Machine-learning estimates, not calculations

## cubic TiW(100) [bcc (100)] deposited on triclinic Bi4O7(010)
ML-predicted r2SCAN+rVV10 results
remark: this method failed a lab check: work of separation
work of separation: 3.2 J m⁻²

## P4/mbm Nb3Si2(100) on Fm-3m Cu(110)
ML-predicted r2SCAN+rVV10 results
work of separation: 3.8 J m⁻²

## R-3m SrZrN2(10-14) on F-43m TiCoSb(110)
ML-predicted r2SCAN+rVV10 results
work of separation: 1.5 J m⁻²

## cubic Li(111) deposited on trigonal Ba5Nb4O15(0001)
ML-predicted r2SCAN+rVV10 results
remark: this method failed a lab check: work of separation
work of separation: 1.5 J m⁻²

## cubic NbIr3(110) deposited on cubic RhSi(100)
ML-predicted r2SCAN+rVV10 results
work of separation: 4.5 J m⁻²

## trigonal MgBe2N2(0001) deposited on rhombohedral RbDyO2(0001)
ML-predicted r2SCAN+rVV10 results
work of separation: 0.2 J m⁻²

## Pm-3m Sc3InN(110) on P63/mmc WS2(0001)
ML-predicted r2SCAN+rVV10 results
remark: this method failed a lab check: work of separation
work of separation: 1.2 J m⁻²

## Pm-3m RuAl(100) on P63/mmc MoTe2(0001)
ML-predicted r2SCAN+rVV10 results
remark: this method failed a lab check: work of separation
work of separation: 2.2 J m⁻²

## cubic Li(110) deposited on hexagonal Pt2Ge(10-10)
ML-predicted r2SCAN+rVV10 results
work of separation: 2.6 J m⁻²

## cubic NiAl(110) deposited on hexagonal AuSn(0001)
ML-predicted r2SCAN+rVV10 results
work of separation: 2.3 J m⁻²

## Pd(001) on Na2O(111) (antifluorite structure)
ML-predicted r2SCAN+rVV10 results
remark: this method failed a lab check: a work of adhesion's change between two substrates
work of separation: 0.7 J m⁻²

## cubic Co(111) deposited on SiC(100) [F-43m]
ML-predicted r2SCAN+rVV10 results
remark: this method failed a lab check: work of separation
work of separation: 5.6 J m⁻²